Machine-learning estimates, not calculations

{"compound": "hexagonal GeO2", "system": "nearest-neighbor pair of an extra, interstitial Cu atom and Al substituting for Ge", "method": "ML-estimated HSE06", "reaction energy gain for Al_Ge(0) + Cu_i(+1) → Al_Ge–Cu_i(+1) [eV]": 1.79}
{"compound": "diamond cubic Si", "space_group": "Fd-3m", "system": "Se on the Si site paired with a Cu interstitial", "method": "ML-estimated HSE06", "binding energy (attraction positive) for Se_Si(0) + Cu_i(0) → Se_Si–Cu_i(0) [eV]": 0.78}
{"compound": "zinc-blende GaAs", "space_group": "F-43m", "system": "P replacing a Ga atom paired with a F_i interstitial", "method": "estimated HSE06", "reaction energy gain for P_Ga(0) + F_i(-1) → P_Ga–F_i(-1) [eV]": 0.39}
{"compound": "4H-SiC", "system": "Te-on-C substitution next to the H interstitial", "method": "ML-predicted HSE06", "pair binding energy for a Fermi level at the valence band's top [eV]": -0.61}
{"compound": "monoclinic HfO2", "system": "substitutional tungsten on the hafnium sublattice next to a C_i interstitial", "method": "surrogate HSE06", "reaction energy gain for W_Hf(+1) + C_i(+1) → W_Hf–C_i(+2) [eV]": 0.82}
{"compound": "bulk 2H-MoS2", "system": "nearest-neighbor pair of a N_i interstitial and a Be atom occupying a Mo site", "method": "ML-estimated HSE06", "binding energy of the pair in charge state 0 [eV]": 1.8}
{"compound": "bixbyite In2O3", "space_group": "Ia-3", "system": "complex of the Fe-on-In substitution and the Hf-on-In substitution at nearest-neighbour separation", "method": "ML-HSE06", "binding energy associated with Fe_In(0) + Hf_In(+1) → Fe_In–Hf_In(+1) [eV]": 0.08}
{"compound": "monoclinic Ga2O3", "system": "complex of interstitial O and Na occupying one Ga site at nearest-neighbour separation", "method": "ML-predicted HSE06", "binding energy (Fermi level at the host's own trapped hole's level) [eV]": 1.57}
{"compound": "hexagonal La2O3", "system": "nearest-neighbor pair of interstitial N and interstitial Cr", "method": "ML-estimated HSE06", "energy released by the reaction Cr_i(+4) + N_i(+2) → Cr_i–N_i(+6) [eV]": -0.84}
{"compound": "cubic diamond (C)", "system": "La on C's site next to interstitial Cr", "method": "ML-estimated HSE06", "binding energy (positive if they attract) (La_C(-1) + Cr_i(0) → La_C–Cr_i(-1)) [eV]": 2.11}
{"compound": "monoclinic ZrO2", "system": "substitutional Be on the Zr sublattice next to Mg in place of one Zr atom", "method": "estimated HSE06", "binding energy (positive if they attract) (Be_Zr(+1) + Mg_Zr(0) → Be_Zr–Mg_Zr(+1)) [eV]": 1.23}
{"compound": "sapphire (Al2O3)", "system": "Cl on O's site next to interstitial Cu", "method": "ML-HSE06", "charge-neutral pair binding energy [eV]": 2.62}
{"compound": "wurtzite GaN", "system": "Ga vacancy as a nearest neighbour of a single Cr interstitial", "method": "estimated HSE06", "energy lowering upon pairing, v_Ga(-2) + Cr_i(+1) → v_Ga–Cr_i(-1) [eV]": 4.82}
{"compound": "rock-salt MgO", "system": "substitutional Ca on the Mg sublattice paired with Nb substituting for Mg", "method": "surrogate HSE06", "pair binding energy at total charge +1 [eV]": 0.09}
{"compound": "bulk 2H-WSe2", "system": "Nb on W's site next to interstitial K", "method": "ML-HSE06", "binding energy, neutral complex from neutral partners [eV]": 1.84}
{"compound": "hafnon, HfSiO4", "system": "Ge_Hf-Si_Hf pair", "method": "ML-estimated HSE06", "binding energy (positive if they attract) (Ge_Hf(0) + Si_Hf(+1) → Ge_Hf–Si_Hf(+1)) [eV]": 0.38}
{"compound": "alpha-quartz SiO2", "space_group": "P3221", "system": "F-on-O substitution paired with a single Li atom replacing Si at nearest-neighbour distance", "method": "ML-predicted HSE06", "energy lowering upon pairing, F_O(+1) + Li_Si(+1) → F_O–Li_Si(+2) [eV]": 1.37}
{"compound": "wurtzite ZnO", "system": "Ba_Zn-Sc_Zn complex", "method": "ML-predicted HSE06", "binding energy when E_F lies at mid-gap [eV]": 0.1}
{"compound": "bixbyite Sc2O3", "system": "Ca substituting for Sc with substitutional Cl on the O site as its nearest neighbour", "method": "ML-estimated HSE06", "reaction energy gain for Ca_Sc(0) + Cl_O(+1) → Ca_Sc–Cl_O(+1) [eV]": 0.59}
{"compound": "cuprite (Cu2O)", "system": "B on Cu's site next to Be on Cu's site", "method": "ML-predicted HSE06", "energy lowering upon pairing, B_Cu(+1) + Be_Cu(+1) → B_Cu–Be_Cu(+2) [eV]": -0.18}
{"compound": "bixbyite Y2O3", "system": "complex of the W-on-Y substitution and Hf occupying one Y site at nearest-neighbour separation", "method": "ML-HSE06", "binding energy (positive if they attract) (Hf_Y(+1) + W_Y(0) → Hf_Y–W_Y(+1)) [eV]": 0.19}
{"compound": "β-Si3N4", "space_group": "P63/m", "system": "arsenic in place of one nitrogen atom next to a hydrogen interstitial", "method": "estimated HSE06", "complex binding energy with E_F at the conduction band's bottom [eV]": 0.25}
{"compound": "HfZrO4", "space_group": "Pc", "system": "As_O substitution next to Ba on the Zr site, an ordered alloy", "method": "estimated HSE06", "pair binding energy (As_O(+5) + Ba_Zr(0) → As_O–Ba_Zr(+5)) [eV]": 3.15}
{"compound": "wurtzite AlN", "system": "Mn_Al-Si_Al complex", "method": "surrogate HSE06", "binding energy when E_F lies at the conduction band's bottom [eV]": 0.55}